Surrogate-model predictions for real and hypothetical materials.

At the ML-r2SCAN+rVV10 and r2SCAN level, GaCd2AgSe4 (I-42m, no. 121) shows a hole Fröhlich parameter αh of 0.75. According to ML-r2SCAN meta-GGA, Sn3La6O2 (Pc, no. 7) has a B/G of 2.01. According to ML-r2SCAN+rVV10 and r2SCAN, TaAg3O3S (R3m, no. 160) has a max. longitudinal piezo voltage constant g of 124 mV m/N. According to ML-r2SCAN meta-GGA, Sc2CaAs2O7 (R32, no. 155) has a Poisson ratio of 0.356. According to ML-r2SCAN meta-GGA, CuPt2Ba2 (Immm, no. 71) has a D(EF) with spin-orbit interaction of 0.362 per eV per atom. At the ML-r2SCAN+rVV10 level, Li15FeLa16Sb32 (R3, no. 146) shows a magnitude of the spin polarization at the Fermi level of 2.2 %. According to ML-r2SCAN meta-GGA, ZnH2 (P42/mnm) (at 300 K) has a lattice thermal diffusivity of 4.6 mm²/s. According to ML-r2SCAN meta-GGA, Ba2GaNbO6 (P-1) has an energy of the next conduction band above the lowest one of 0.03 eV. According to ML-r2SCAN meta-GGA, Nb2Ge9 (Pmmn) has a ρλ of 34.2 ×10⁻¹⁶ Ω m². According to ML-r2SCAN meta-GGA, Ga4Al2Sc4La2Si9 (Cmcm, no. 63) has a reflectivity for light of wavelength 450 nm of 54.5 %. According to ML-r2SCAN+rVV10, P4/mmm TiAlN2(001) [rock salt (100)] on Pm-3m Ba3SnO(100), fit 2 has a work function difference (TiAlN2 minus Ba3SnO) of -1.32 eV. At the ML-r2SCAN meta-GGA level, Sn2Ba2Ge3 (Cmcm, no. 63) shows a σ_abs/V for a small spherical nanoparticle in water at λ = 400–700 nm of 14.7 μm²/μm³.